The room-temperature ML-estimated elastic constant c12 in Ho2C2PtS2O15 is 36.0 GPa.